Machine-learning estimates, not calculations

ML-predicted r²SCAN+rVV10 run on I41/amd Sn(100) on Pm-3m ThRh3(111) finished: ideal work of separation (W_sep) = 3.08 J m-2
ML-predicted r²SCAN+rVV10 run on P63/mcm Ti5Si3(10-10) on Pbam Ti9Se2(010) finished: ideal work of separation (W_sep) = 3.21 J m-2
ML-predicted r²SCAN+rVV10 run on P-62m Pt2Ge(10-11) on Fm-3m Rb2O(110) (remark: this method failed a lab check: work of separation) finished: ideal work of separation (W_sep) = 1.47 J m-2
ML-predicted r²SCAN+rVV10 run on ThNi2 (10-11) on a Pd3Te2 (010) substrate finished: ideal work of separation (W_sep) = 2.67 J m-2
ML-predicted r²SCAN+rVV10 run on P63/mmc NbSe2(0001) on P6/mmm BaAg5(10-10) finished: ideal work of separation (W_sep) = 1.63 J m-2
ML-predicted r²SCAN+rVV10 run on P-3m1 SrZn2P2(0001) on Fm-3m RbBr(100) finished: ideal work of separation (W_sep) = 0.37 J m-2
ML-predicted r²SCAN+rVV10 run on RhTe (10-10) on an InN (11-20) substrate (remark: this method failed a lab check: work of separation) finished: ideal work of separation (W_sep) = 0.73 J m-2
ML-predicted r²SCAN+rVV10 run on KHgF3 (100) on a Nd2O3 (0001) substrate finished: ideal work of separation (W_sep) = 2.02 J m-2
ML-predicted r²SCAN+rVV10 run on Cmcm TiSi2(010) on Fdd2 Y3Ge5(011) finished: ideal work of separation (W_sep) = 2.34 J m-2
ML-predicted r²SCAN+rVV10 run on MgCu2 (110) on a MgTa2O6 (101) substrate (remark: this method failed a lab check: work of separation) finished: ideal work of separation (W_sep) = 1.04 J m-2
ML-predicted r²SCAN+rVV10 run on Fm-3m Ni(111) on P6/mmm ScB2(0001) finished: ideal work of separation (W_sep) = 5.42 J m-2
ML-predicted r²SCAN+rVV10 run on P63/mmc ZrNi3(10-10) on I4/mmm NbGa3(001) finished: ideal work of separation (W_sep) = 3.9 J m-2
ML-predicted r²SCAN+rVV10 run on Ca2V2O7 (001) on a NaHF2 (01-12) substrate finished: ideal work of separation (W_sep) = 0.65 J m-2
ML-predicted r²SCAN+rVV10 run on TiN (100) on an AuSn4 (110) substrate finished: ideal work of separation (W_sep) = 0.91 J m-2
ML-predicted r²SCAN+rVV10 run on monoclinic MoO2 (010) on a ScPd3 (111) substrate finished: ideal work of separation (W_sep) = 2.15 J m-2
ML-predicted r²SCAN+rVV10 run on YB2 (10-11) on a PtAl (100) substrate finished: ideal work of separation (W_sep) = 3.07 J m-2
ML-predicted r²SCAN+rVV10 run on P63/m Nb3Se4(10-10) on I4/mcm Nb5Ge3(110) finished: ideal work of separation (W_sep) = 2.1 J m-2
ML-predicted r²SCAN+rVV10 run on Pm-3m HoRh(110) on C2/c ZrMo2O8(001) (remark: this method failed a lab check: work of separation) finished: ideal work of separation (W_sep) = 2.35 J m-2
ML-predicted r²SCAN+rVV10 run on P21/m TiS3(101) on Fm-3m SrO(100) finished: ideal work of separation (W_sep) = 0.46 J m-2
ML-predicted r²SCAN+rVV10 run on Pm-3m FeNi3(110) on I-42d AgAlTe2(110) (remark: this method failed a lab check: work of separation) finished: ideal work of separation (W_sep) = 2.15 J m-2
ML-predicted r²SCAN+rVV10 run on Pm-3m YB6(111) on P-3m1 ZrSe2(0001) (remark: this method failed a lab check: work of separation) finished: ideal work of separation (W_sep) = 0.49 J m-2
ML-predicted r²SCAN+rVV10 run on HgIn (01-12) on a Ni3Ge (110) substrate finished: ideal work of separation (W_sep) = 3.3 J m-2
ML-predicted r²SCAN+rVV10 run on Fm-3m CoSi2(110) on Fm-3m ScB12(110) finished: ideal work of separation (W_sep) = 4.06 J m-2
ML-predicted r²SCAN+rVV10 run on HoHg (100) on a ZnSiN2 (100) substrate (remark: this method failed a lab check: work of separation) finished: ideal work of separation (W_sep) = 2.92 J m-2